Approximate values from a learned model for materials that may not exist

| Crystal | Theory | Remark | Electron Schottky barrier [eV] |
|---|---|---|---|
| Fe<sub>3</sub>Si in contact with 6H-SiC(000-1) | ML-r2SCAN with HSE06 band edges | this method failed a lab check | 0.98 |
| CuS on AlGaSb2(110) | ML-r2SCAN with HSE06 band edges | this method failed a lab check | 0.49 |
| V<sub>3</sub>Rh in contact with SiGe(110) | ML-r2SCAN with HSE06 band edges | this method failed a lab check | 0.70 |
| Pd<sub>2</sub>Ga in contact with Ge(001) | ML-r2SCAN with HSE06 band edges | this method failed a lab check | 0.62 |
| YIn<sub>3</sub> in contact with Si(001), with Zn segregation | ML-r2SCAN with HSE06 band edges | this method failed a lab check | 0.18 |
| NbN in contact with Ge(001) | ML-r2SCAN with HSE06 band edges | this method failed a lab check | 0.72 |
| IrSi in contact with c-BN(110) | ML-r2SCAN with HSE06 band edges | this method failed a lab check | 3.02 |
| Zr<sub>3</sub>In in contact with Ge(001) | ML-r2SCAN with HSE06 band edges | this method failed a lab check | 0.41 |